compound & space group & system & theory & remark & result \\
\hline
Nb$_2$RhIrSn$_2$(0 1 0) & Pm, #6 & from the bulk band edges & ML-r2SCAN+rVV10 & - & IP 4.78 eV \\
Na$_3$Zn$_2$Se$_4$ & C2/c, #15 & - & ML-DFT-r2SCAN & - & bare plasma frequency ω$_{pl}$ 1.67 eV \\
amorphous Sb24B11In11Se54 & - & - & ML-r2SCAN with HSE06's shift & a learned potential made the glass; this method failed a lab check & estimated optical gap E$_{opt}$ from Tauc extrapolation 1.22 eV \\
film of B2 YAg(100) on perovskite YScO$_3$(001) & - & - & ML-r2SCAN+rVV10 with HSE06 band edges & this method failed a lab check & Schottky barrier to the conduction band 1.95 eV \\
BaB2Si2O8 & P21/c & (102) surface & ML-DFT-r2SCAN & - & IP 6.36 eV \\
K$_2$Pb(TeO$_4$)$_2$ & R$\bar{3}$m, #166 & - & ML-DFT-r2SCAN & without LO-TO splitting & ω$_{max}$(Γ) 822 cm^-1 \\
Tl$_2$Pb$_2$Si$_2$O$_7$ & P$\bar{3}$m1, #164 & - & ML-DFT-r2SCAN & - & estimated band-gap energy 3.11 eV \\
Nb & Im-3m & dilute Pd solute & ML-DFT-r2SCAN & - & solution energy referenced to the solute's elemental chemical potential -0.89 eV \\
Sb5ZnAl2 & Pbam & - & ML-DFT-r2SCAN & - & bare plasma frequency ω$_{pl}$ 3.48 eV \\
GaTaSe$_2$(0001) & P$\bar{6}$m2, #187 & - & ML-RPBE & - & COOH adsorption energy (RPBE) 0.03 eV \\
GaN/In$_{0.25}$Al$_{0.4375}$Ga$_{0.3125}$N heterostructure (substrate: Al$_{0.5}$Ga$_{0.5}$N(10$\bar{1}$0)) & - & - & ML-HSE06 + SOC & this method failed a lab check & valence-band offset (GaN minus In$_{0.25}$Al$_{0.4375}$Ga$_{0.3125}$N) 0.01 eV \\
cubic LiBr(100)/cubic RbCaF$_3$(100) stack & - & - & ML-r2SCAN+rVV10 with HSE06 band edges & - & valence-band offset (LiBr minus RbCaF$_3$) 3.12 eV \\
CaY$_5$Rh$_6$ & Immm, #71 & - & ML-DFT-r2SCAN & - & estimated band-gap energy 0.00 eV \\
interface between crystalline Hf$_3$MoC$_4$ and SiO$_2$ & - & - & ML-DFT-r2SCAN & a learned potential made the glass & unrelaxed W$_{sep}$ 1.07 J/m2 \\
melt-quenched amorphous Ge$_{34}$Sb$_{28}$S$_{38}$ (at.%) & - & - & ML-r2SCAN+rVV10 & a learned potential made the glass & Young's modulus of elasticity 33.5 GPa \\
TiN(001)/Nb$_2$O$_5$(100) interface & - & - & ML-r2SCAN+rVV10 with HSE06 band edges & - & Schottky barrier to the conduction band 0.38 eV \\
NbCr$_2$/Si(110) Schottky junction & - & - & ML-r2SCAN with HSE06 band edges & this method failed a lab check & Schottky barrier to the conduction band 0.42 eV \\
Lu$_5$Al$_4$Cd$_3$As$_2$(1 1 0) & C2/m, #12 & - & ML-r2SCAN+rVV10 & - & γ$_{surf}$ 1.29 J/m2 \\
Hf6MgZnN8 & P1 & neutral N vacancy, N-rich & ML-DFT-r2SCAN & - & ΔE$_f$ 3.58 eV \\
Ga$_{0.4375}$In$_{0.5625}$As/Zn$_{0.375}$Cd$_{0.125}$Mg$_{0.5}$S heterostructure (substrate: InP(001)) & - & - & ML-HSE06 + SOC & this method failed a lab check & valence-band offset (In$_{0.5625}$Ga$_{0.4375}$As minus Zn$_{0.375}$Cd$_{0.125}$Mg$_{0.5}$S) 1.67 eV \\
Ti$_5$Ga$_2$C$_3$ & R$\bar{3}$m, #166 & neutral C vacancy (VC), in the carbon-rich limit & ML-DFT-r2SCAN & - & ΔE$_f$ 3.07 eV \\
Rb$_3$Pa$_3$Be$_2$S$_6$O$_5$ & P3, #143 & - & ML-DFT-r2SCAN & - & m$_e$* 14.8 m₀ \\
Au2 Pr1 Sn2 & Fddd, no. 70 & (011) face & ML-DFT-r2SCAN & - & E$_{vac}$ − E$_F$ 3.96 eV \\
C9H13N5O6 & P-1 & - & ML-r2SCAN+U & without LO-TO splitting & ω$_{max}$(Γ) 3421 cm^-1 \\
In & I4/mmm & dilute Ge solute & ML-DFT-r2SCAN & - & solution energy referenced to the solute's elemental chemical potential 0.75 eV \\
amorphous Ge15Sb17Se39Te29 & - & - & ML-r2SCAN with HSE06's shift & a learned potential made the glass; this method failed a lab check & estimated optical gap E$_{opt}$ from Tauc extrapolation 1.07 eV \\
MnBa3N4 & Pm-3m & - & ML-DFT-r2SCAN & - & formation enthalpy -0.63 eV per atom \\
PdZn/BP(001) Schottky junction & - & - & ML-DFT-r2SCAN & - & interfacial energy σ 1.23 J/m2 \\
Ag15 Au21 Pd3 Sm1 & Pmm2, no. 25 & (012) face & ML-DFT-r2SCAN & - & E$_{ads}$ of CH$_3$ (r2SCAN) 0.59 eV \\
Al alloyed with Br (T = 650 K) & - & - & ML-DFT-r2SCAN & - & GB segregation free energy -1.62 eV \\
ScYO$_3$(01$\bar{1}$2) & R3c, #161 & - & ML-DFT-r2SCAN & - & γ$_{surf}$ 1.35 J/m2 \\
Sr$_5$Mg$_{15}$Ni$_4$Bi$_8$O$_{36}$ & P2, #3 & - & ML-r2SCAN+U & - & hole mass 3.4 m₀ \\